Estimates, from a fitted model

For each compound: ML-estimated thermal conductivity [W/(cm K)]; ML-estimated Debye temperature θ_D [kelvin]; ML-estimated highest phonon frequency [meV]; ML-estimated shear modulus [GPa]
CuZn₂, 1.4 366 26 45.6
Co3Ga5O12, 0.060 565 90 89
Ca₃Ga₂P₃.₉₆Ge₀.₀₄, 0.027 369 46 35.0
FeB₁.₉₉Pr₀.₀₁O₄, 0.077 746 150 85
ErS₃Sm, 0.014 281 41 37.2
GeIn₃Mg₈, 0.34 270 32 19.6
In₄TeTi₈, 0.024 297 38 46.2
As₂BaBe₂, 0.042 348 64 44.1
Cs3Tb2Cl9 [R-3c], 0.0067 165 35 9.1
Ni₂Sn, 0.30 309 32 49.5
F₄Ir, 0.033 212 84 16.1
V0.05Ti2.95O1.29, 0.10 566 64 94
AgDyS₂, 0.010 224 36 23.8
BaRb₂SiTe₄, 0.0065 130 45 8.4
O₇Sn₂V₂, 0.060 543 94 93
HfAsPt, 0.046 239 29 54
Mg1.0961Zn0.0339Sb, 0.021 237 32 19.8
KLi3Se2, 0.033 313 45 18.8
NbCu₃Se₀.₄₅S₃.₅₅ [P4̄3m, cubic], 0.030 289 54 26.4
Bi₂RhZr₆ [P6̄2m, hexagonal], 0.11 260 27 54
BaAl2Se4, 0.014 226 52 18.7
EuFe₄P₄Rb, 0.038 343 54 47.7
KN₂Nb, 0.071 351 120 33.6
In0.9Pb0.1Te, 0.0058 159 18 15.6
F₂NaSSb, 0.011 240 55 14.8
Cd₃Se₄Zn, 0.034 200 26 18.0
K₀.₆Na₂.₄BiTe₃, 0.0048 147 22 9.1
Ca3MoO5Br2, 0.017 283 110 22.4
N₄Ti₃, 0.071 768 91 153
Mg₂SSe, 0.045 416 37 42.9
Li4CrTiGe2O11, 0.024 515 120 41.1
Mg2As2Nb, 0.027 325 43 44.7